ML-HSE06 gives CoTi₁₆C₈As₇ (space group Amm2) a predicted band gap E_g of 0.0 eV.
ML-HSE06 gives Bi₃ZrCa₂ (space group Immm) a predicted band gap E_g of 0.0 eV.
ML-HSE06 gives C₁₆H₁₇AlBrAsS (space group P1̄) a predicted band gap E_g of 3.8 eV.
ML-HSE06 gives lithium magnesium borate (space group I2₁3) a predicted band gap E_g of 6.6 eV.
ML-HSE06 predicts that Cu2RuO3 (space group R-3m) has a predicted band gap E_g of 1.1 eV.
ML-HSE06+D3 gives Cr₂HgSe₂ (space group P3̄m1) a predicted band gap E_g of 0.0 eV.
ML-HSE06 gives CrInF₃ (space group P1̄) a predicted band gap E_g of 1.5 eV.
ML-HSE06 predicts that Pb₂TaCa₆Cs₃Se₁₂ (space group P2) has a predicted band gap E_g of 1.8 eV.
ML-HSE06 gives Sr4Pb11HgO16 (space group P1) a predicted band gap E_g of 2.4 eV.
ML-HSE06 predicts that GeIr₂O₆ (space group Pbcn) has a predicted band gap E_g of 0.6 eV.
ML-HSE06 gives SnNi₂Ca₂ (space group C2/c) a predicted band gap E_g of 0.0 eV.
ML-HSE06 gives ordered Mg₀.₂₅Zn₀.₇₅O₂ (space group R3̄m) a predicted band gap E_g of 3.8 eV.
ML-HSE06 gives Y₂LiTe₃ (space group P3̄m1) a predicted band gap E_g of 0.0 eV.
ML-HSE06 predicts that BaYZnRuO6 (space group I-4) has a predicted band gap E_g of 2.5 eV.
ML-HSEsol gives Bi₂PtFeHf₂ (space group I4̄2d) a predicted band gap E_g of 0.9 eV.
ML-HSE06 gives Rb4Ag2TiWS8 (space group C2) a predicted band gap E_g of 2.1 eV.
ML-HSE06 predicts that ordered V₂FeTe₀.₅S₃.₅ (space group P4/mbm) has a predicted band gap E_g of 0.3 eV.
ML-HSE06 gives Au₃NiCu₂In₆S₁₂ (space group P3m1) a predicted band gap E_g of 0.4 eV.
ML-HSE06 predicts that ordered Sr₂.₅Ca₂.₅GeSbAs (space group P1̄) has a predicted band gap E_g of 1.3 eV.
ML-HSE06 gives rubidium lanthanum tantalate (space group Imma) a predicted band gap E_g of 4.0 eV.
ML-DD-r2SCANH with spin-orbit coupling gives AuInS2 (space group Cc) a predicted band gap E_g of 2.5 eV.
ML-HSE06 predicts that AlBa₄PO₈ (space group Cmmm) has a predicted band gap E_g of 4.3 eV.
ML-HSE06 predicts that OsSe7S16 (space group Cmcm) has a predicted band gap E_g of 0.8 eV.
ML-HSE06 predicts that Y3TaO7 (space group P1) has a predicted band gap E_g of 5.2 eV.
ML-evGW0 predicts that AgB₃As₂Te₂ (space group R3m) has a predicted band gap E_g of 1.1 eV.
ML-HSE06 gives Rb2ZnSnS4 (space group I-4) a predicted band gap E_g of 3.2 eV.
ML-HSE06 with spin-orbit coupling gives Be26GeS27 (space group F-43m) a predicted band gap E_g of 1.7 eV.
ML-HSE06 predicts that Ga4Se3S3 (space group I-4m2) has a predicted band gap E_g of 2.3 eV.
ML-HSE06 gives PtWSb₆ (space group C2/m) a predicted band gap E_g of 0.0 eV.
ML-HSE06 predicts that V₃SiOsO₁₀ (space group C2/m) has a predicted band gap E_g of 1.3 eV.
ML-DD-RSH-CAM with spin-orbit coupling predicts that Al3Zn10Cd2As11 (space group C2/c) has a predicted band gap E_g of 0.9 eV.
ML-HSE06 gives Al₂MgGeC₆N₁₀ (space group Pmn2₁) a predicted band gap E_g of 4.0 eV.